N8 Rb1 Ti6 (P2<sub>1</sub>/m) by ML-r²SCAN => plasma frequency 1.97 eV
Imm2 Cu2SnTe3(010) on Pnma LaLuO3(001) by ML-r2SCAN+rVV10 (remark: this method failed a lab check) => work per unit area to separate the interface into two free surfaces 0.83 J/m^2
Ga5 Y4 Zn15 (Cm) by ML-r²SCAN => heat of formation -0.37 eV atom⁻¹
amorphous Sn72S17Zn11 oxide by ML-r2SCAN+rVV10 (remark: a learned potential made the glass) => material density 5.76 g/cc
Lu4PuU2B2O3 (Pc) by ML-r2SCAN, quasi-harmonic to first order => average linear CTE at 300 K (r2SCAN) 8.6 ppm/K
V<sub>3</sub>B<sub>2</sub>/N-terminated diamond(100) by ML-r2SCAN with HSE06 band edges (remark: this method failed a lab check) => Schottky barrier height for electrons 3.37 eV
Y<sub>2</sub>O<sub>3</sub>-La<sub>2</sub>O<sub>3</sub>-Al<sub>2</sub>O<sub>3</sub> glass (molar ratio 83:10:7) by ML-r2SCAN+rVV10 (remark: a learned potential made the glass) => material density 5.12 g/cc
F3 Fe7 O9 (R3), (01-12) face, from the bulk band edges by ML-HSE => IP 7.51 eV
Cu6 In1 Zn6 (Immm) by ML-r²SCAN => bulk resistivity at room temperature 9.5 micro-ohm cm
Al1 Cr1 S4 Zn1 (Imma), (011) face, from the bulk band edges by ML-r²SCAN => IP 5.58 eV
non-crystalline Al<sub>46</sub>Fe<sub>35</sub>Ta<sub>19</sub> by ML-r²SCAN (remark: a learned potential made the glass) => formation energy -0.03 eV atom⁻¹
Cu3 Mn1 Rh1 Ti2 (P6<sub>3</sub>/mmc) by ML-r²SCAN => plasma frequency 2.56 eV